Surrogate-model predictions

Calculations on La on Al's site next to interstitial C in alpha-Al2O3 [R-3c] with estimated HSE06 hybrid DFT yield an association energy (La_{Al}^{×} + C_{i}^{••} → (La_{Al}-C_{i})^{••}, positive if bound) of 0.73 eV.